Machine-learning estimates, not calculations

## Zr2Si(001) covered by TbAs(100)
ML-predicted r²SCAN+rVV10 results
interface separation energy: 2.6 J/m^2

## RuB2(210) (ruthenium diboride type)–Au(111) interface
ML-predicted r²SCAN+rVV10 results
remark: this method has passed no lab check, and failed one on pairs that react
work of interfacial separation per unit area: 2.7 J/m^2

## Si(110) covered by Li3Sb(110)
ML-predicted r²SCAN+rVV10 results
interface separation energy: 1.4 J/m^2

## Ta2Se3(10-1) covered by NbB(010)
ML-predicted r²SCAN+rVV10 results
interface separation energy: 2.3 J/m^2

## CaNb2O6(100) covered by WC(11-20)
ML-predicted r²SCAN+rVV10 results
remark: this method failed a lab check: work of separation
interface separation energy: 1.4 J/m^2

## YGe(001) covered by Ir2P(110)
ML-predicted r²SCAN+rVV10 results
interface separation energy: 2.7 J/m^2

## PdCoO2(01-12) covered by SmRh(111)
ML-predicted r²SCAN+rVV10 results
interface separation energy: 3.1 J/m^2

## Au(100) covered by YRh2(100)
ML-predicted r²SCAN+rVV10 results
interface separation energy: 3.6 J/m^2

## RuB2(100) covered by Co2MnSi(111)
ML-predicted r²SCAN+rVV10 results
interface separation energy: 4 J/m^2

## BiTaO4(110) covered by SnO2(100)
ML-predicted r²SCAN+rVV10 results
interface separation energy: 1.8 J/m^2

## GaF3(10-14) covered by KBr(100)
ML-predicted r²SCAN+rVV10 results
interface separation energy: 0.4 J/m^2

## Zr3GeO8(001) covered by CsCuO(100)
ML-predicted r²SCAN+rVV10 results
interface separation energy: 1 J/m^2